Approximate values from a learned model for real and hypothetical materials.

We ran ML-r2SCAN+rVV10 on Cs₆MoP₄ in P6₃mc and found that its average electron effective mass is 2.2 m₀.

We ran ML-r2SCAN meta-GGA on HfTi₂O₆ in P3̄1m and found that its average electron effective mass is 1.9 m₀.